Provenance: each value below was estimated by a machine-learned model emulating the named method, and none was calculated or measured. Some random noise has been added.

If ML-predicted r2SCAN is used for interstitial Ta at the plane of contact between CoSi (FeSi type) and SiGe(001) (remark: an idealized interface), the resulting best-site segregation energy is -3.37 eV.
Question: For an interface between Ta2AlC (MAX phase) and Si(001) containing a single B atom replacing Si (remark: an idealized interface), what is the bulk-to-interface segregation energy in ML-predicted r2SCAN? Answer: -0.8 eV.
According to ML-predicted r2SCAN, the interface segregation energy (lowest-energy interface site minus semiconductor bulk site) for Mg occupying one Si site at the junction of amorphous Hf0.9Si0.1O1.45N0.36 and SiGe(001) (remark: an idealized interface; a learned potential made the glass) equals -0.4 eV.
Modelling the PtGa2/SiGe(110) heterointerface hosting substitutional In (remark: an idealized interface) with ML-predicted r2SCAN, one finds that the energy of segregation (dopant at the optimal interface site minus dopant in the semiconductor) is -1.13 eV.
Property: bulk-to-interface segregation energy; system: P on a host lattice site at the plane of contact between Pt3Si and SiGe(001) (remark: an idealized interface); ML-predicted r2SCAN value: -1.2 eV.
As for a single Mn interstitial at the junction of Ca (fcc) and SiGe(110) (remark: an idealized interface), the bulk-to-interface segregation energy with ML-predicted r2SCAN comes out at about -0.9 eV.
In the case of interstitial Na sitting between the Ta3Sn (relaxed from COD 4123983) film and the Si(111) surface (remark: an idealized interface), the solute segregation energy (energy with the dopant at its preferred interface site less that with it in the semiconductor) from ML-predicted r2SCAN is about -1.5 eV.
ML-predicted r2SCAN | the Cl_i defect at the interface that SiGe(110) forms with GdSi (FeB type) (remark: an idealized interface) | segregation energy (negative when the best interface site is more stable than a site inside the semiconductor) | -5.4 eV
Checked the ML-predicted r2SCAN dopant segregation energy (positive if the dopant prefers the semiconductor interior to every interface site) for the In_Si substitutional defect at the boundary between Si(001) and a film of Hf (hcp) (remark: an idealized interface) and got -1.2 eV.
Based on ML-predicted r2SCAN, the interfacial segregation energy for Se occupying one Si site located at the Si(001)/amorphous Ga2O3 boundary (remark: an idealized interface; a learned potential made the glass) is estimated at about -1.4 eV.
For substitutional Ge at the boundary between Si(111) and a film of Pd5B2 (remark: an idealized interface), the bulk-to-interface transfer energy (dopant energy at the best interface site minus that in the semiconductor) expected from ML-predicted r2SCAN is -0.3 eV.
When Mg on the Si sublattice at the SiGe(001) face beneath a layer of LuSi (remark: an idealized interface) is treated with ML-predicted r2SCAN, the segregation energy (energy change on moving the dopant from inside the semiconductor to its most stable interface site) is -1.5 eV.
For an interstitial Mn atom at the boundary between Si(111) and a film of Zr2Si (remark: an idealized interface), we find the ML-predicted r2SCAN segregation energy (final minus initial energy as the dopant leaves the semiconductor interior for the best interface site) to be -1.7 eV.
We consider interstitial C in the interfacial region of ZrGe2/Si(001) (remark: an idealized interface), for which the ML-predicted r2SCAN energy of segregation (dopant at the optimal interface site minus dopant in the semiconductor) is about -1.84 eV.
The ML-predicted r2SCAN result for the interface segregation energy of the Zn-on-Si substitution sitting between the amorphous Ga0.7La0.3O1.5 film and the Si(001) surface (remark: an idealized interface; a learned potential made the glass) is -0.48 eV.
In this work, the segregation energy per atom (most stable interface position minus a position inside the semiconductor) for a single Be atom replacing Si placed at the ScNiSi-on-Si(111) interface (remark: an idealized interface) at the ML-predicted r2SCAN level is about -1.1 eV.
